# Output of a DFT surrogate for real and hypothetical materials (not simulated directly)

According to ML-r2SCAN, K3ScHf2O7 (P63/mmc) (at 300 K) has an isotopically pure lattice thermal conductivity of 5 W/(m K).
At the ML-r2SCAN+U level, chromium antimonate (Cmmm, #65) (absolute temperature 300 K) shows an isotopically pure lattice thermal conductivity of 58 W/(m K).
According to ML-r2SCAN+U, Ni3Fe3Li6Na2O14 (P-1, #2) (absolute temperature 300 K) has an isotopically pure lattice thermal conductivity of 6 W/(m K).
At the ML-r2SCAN level, PdY2BaO5 (P4/mbm, #127) (absolute temperature 300 K) shows an isotopically pure lattice thermal conductivity of 3.2 W/(m K).
According to ML-r2SCAN, SrAlGaBi2O7 (Cmc21) (at 300 K) has an isotopically pure lattice thermal conductivity of 1.7 W/(m K).
According to ML-r2SCAN, KVN2(SeN4)·H2N (P21/c, #14) has a mean lattice thermal conductivity with one isotope of each element at 300 K by the Boltzmann equation in r2SCAN of 1.1 W/(m K).
According to ML-r2SCAN+rVV10, HgTl2RbBr5 (I4/mcm, #140) (temperature: 300) has a mean lattice thermal conductivity with one isotope of each element at 300 K by the Boltzmann equation in r2SCAN of 0.26 W/(m K).
According to ML-r2SCAN, HfGaLaCaO6 (P-1, #2) (temperature: 300) has a mean lattice thermal conductivity with one isotope of each element at 300 K by the Boltzmann equation in r2SCAN of 4 W/(m K).